Estimated by a model fitted to DFT

Crystal & Theory & Remark & Result \\
\hline
Fm-3m Al(110) on Im-3m W(110) & ML-predicted r2SCAN+rVV10 & - & work of separation (WoS) 4.2 J/m^2 \\
Sc(0001)/FeSi-structured CoSi(001) interface & ML-predicted r2SCAN+rVV10 & this method has passed no lab check, and failed one on pairs that react & interfacial cleavage energy 3.9 J/m^2 \\
Pnma YCuS2(100) on F-43m HfPdSn(100) & ML-predicted r2SCAN+rVV10 & - & work of separation (WoS) 1.2 J/m^2 \\
tetragonal Nb$_{5}$Te$_{4}$(110)/tetragonal LaCuOSe(100) & ML-predicted r2SCAN+rVV10 & this method failed a lab check: work of separation & work of separation (WoS) 0.7 J/m^2 \\
tetragonal NbAs(001)/monoclinic In$_{2}$Ge$_{2}$O$_{7}$(111) & ML-predicted r2SCAN+rVV10 & this method failed a lab check: work of separation & work of separation (WoS) 3.1 J/m^2 \\
tetragonal Nb$_{5}$Te$_{4}$(100)/cubic Cs$_{2}$GeF$_{6}$(110) & ML-predicted r2SCAN+rVV10 & this method failed a lab check: work of separation & work of separation (WoS) 0.2 J/m^2 \\
Pt(001)/SiC(110) (zinc blende type) interface & ML-predicted r2SCAN+rVV10 & this method failed its lab check & interfacial cleavage energy 3.9 J/m^2 \\
monoclinic CuAl(001)/rhombohedral Bi$_{2}$Te$_{2}$Se(0001) & ML-predicted r2SCAN+rVV10 & this method failed a lab check: work of separation & work of separation (WoS) 0.9 J/m^2 \\
Mo(110)/B-ended aluminium diboride-structured MgB$_{2}$(0001) interface & ML-predicted r2SCAN+rVV10 & this method has passed no lab check, and failed one on pairs that react & interfacial cleavage energy 6.2 J/m^2 \\
CsCl-type LiTl(111)/tetragonal Mo$_{5}$Si$_{3}$(101) & ML-predicted r2SCAN+rVV10 & - & work of separation (WoS) 2.1 J/m^2 \\
orthorhombic Si$_{2}$N$_{2}$O(110)/rhombohedral ScBO$_{3}$(10$\bar{1}$1) & ML-predicted r2SCAN+rVV10 & - & work of separation (WoS) 1.8 J/m^2 \\
orthorhombic Hf$_{3}$AlN(010)/cubic NaCl(110) & ML-predicted r2SCAN+rVV10 & this method failed a lab check: work of separation & work of separation (WoS) 0.9 J/m^2 \\
2H-AgAlO$_{2}$(10$\bar{1}$0)/hexagonal WS$_{2}$(0001) & ML-predicted r2SCAN+rVV10 & - & work of separation (WoS) 0.4 J/m^2 \\
L12 ScRh$_{3}$(110)/tetragonal AlGaAs$_{2}$(100) [zincblende (110)] & ML-predicted r2SCAN+rVV10 & this method failed a lab check: work of separation & work of separation (WoS) 3.4 J/m^2 \\
P42/n Nb3Si(110) on P63/mmc LiO(11-20) & ML-predicted r2SCAN+rVV10 & this method failed a lab check: work of separation & work of separation (WoS) 6.2 J/m^2 \\
trigonal Ag$_{2}$F(01$\bar{1}$1)/hexagonal Ta$_{2}$AlC(0001) & ML-predicted r2SCAN+rVV10 & - & work of separation (WoS) 3.2 J/m^2 \\